# Neural-network predictions for possibly hypothetical materials

cubic ZrNi4Au [F-43m] by ML-r2SCAN meta-GGA → σ_abs/V for a small spherical nanoparticle in water at λ = 400–700 nm 16.0 μm²/μm³
LiMg4Zn8CuPt2 [Amm2] by ML-r2SCAN meta-GGA → σ_abs/V for a small spherical nanoparticle in water at λ = 400–700 nm 15.3 μm²/μm³